compound	space group	case	theory	heat of solution from its element [eV]
bcc tantalum metal	-	dilute-limit Ba incorporation	ML-r2SCAN meta-GGA	5.01
face-centered cubic platinum	-	dilute-limit Co incorporation	ML-r2SCAN meta-GGA	-0.65
tungsten	Im-3m, cubic	dilute-limit Ti incorporation	ML-r2SCAN meta-GGA	-0.75
Sc	Fd-3m	dilute Ge solute	ML-r2SCAN meta-GGA	-1.66
antimony	R-3m, rhombohedral	dilute-limit P incorporation	ML-r2SCAN+rVV10	0.44
iridium	Fm-3m, cubic	dilute-limit Mo incorporation	ML-r2SCAN meta-GGA	-1.18
fcc aluminum	-	dilute-limit Rh incorporation	ML-r2SCAN meta-GGA	-2.19
fcc palladium	-	dilute-limit Ga incorporation	ML-r2SCAN meta-GGA	-2.02
La	P63/mmc	dilute Sn solute	ML-r2SCAN meta-GGA	-1.78
metallic rhodium	Fm-3m, cubic	dilute-limit Ba incorporation	ML-r2SCAN meta-GGA	4.06
magnesium metal	I4/mmm, tetragonal	dilute-limit Ni incorporation	ML-r2SCAN meta-GGA	0.36
carbon	P6₃/mmc, hexagonal	dilute-limit Ru incorporation	ML-r2SCAN+rVV10	5.32